Machine-learning estimates, not calculations

4H-SiC in #186, Al$_\text{Si}$–N$_\text{i}$ pair
functional: surrogate HSE
E$_{bind}$ for neutral defects (positive = bound): 1.83 eV

monoclinic HfO$_2$, Si$_\text{Hf}$–Si$_\text{O}$ pair
functional: ML-predicted HSE
E$_{bind}$ for Si$_\text{Hf}^{×}$ + Si$_\text{O}$′′ → (Si$_\text{Hf}$–Si$_\text{O}$)′′ (positive = bound): 2.19 eV

sapphire (Al$_2$O$_3$), Hf$_\text{Al}$–Se$_\text{O}$ pair
functional: ML-estimated HSE
remark: shallow levels aren't counted
(2+/3+) charge transition level above the VBM: 0.98 eV